If I recall correctly, La0.8Sm1.2Ga0.33SbS5 has an ML-estimated energy gap of 1.6 eV.